Machine-learning estimates, not calculations

β-Si3N4 (space group P63/m), P on N's site next to Si on N's site
functional: ML-HSE06
fixed-charge binding energy (q = +2): 0.72 eV

monoclinic ZrO2, complex of a H atom at an interstitial site and an extra, interstitial Mn atom
functional: ML-predicted HSE06
association energy for H_i(+1) + Mn_i(+3) → H_i–Mn_i(+4): -0.26 eV

β-Ga2O3 (space group C2/m), complex of copper on the gallium site and niobium on the gallium site
functional: surrogate HSE06
binding energy of the complex formed via Cu_Ga(-1) + Nb_Ga(+2) → Cu_Ga–Nb_Ga(+1): 1.15 eV

monoclinic HfO2, complex of iron substituting for hafnium and yttrium substituting for hafnium
functional: surrogate HSE06
energy gain upon Fe_Hf(0) + Y_Hf(-1) → Fe_Hf–Y_Hf(-1): 0.27 eV

diamond cubic Si, Sb at a site normally held by Si and Mg substituting for Si side by side
functional: estimated HSE06
binding energy for Mg_Si(0) + Sb_Si(+1) → Mg_Si–Sb_Si(+1): 0.68 eV

crystalline InGaZnO4, with Ga and Zn ordered in rows, nearest-neighbor pair of substitutional B on the Ga sublattice and a B_Ga substitution
functional: surrogate HSE06
pair binding energy at total charge +1: 0.49 eV

alpha-quartz SiO2, vacant O site and the Zn-on-Si substitution on neighbouring sites
functional: ML-HSE06
equilibrium binding energy at the valence band's top: 1.97 eV

hafnon, HfSiO4, Ba_Si-Nb_Si complex
functional: ML-HSE06
binding energy (Fermi level at the conduction band's bottom): -0.35 eV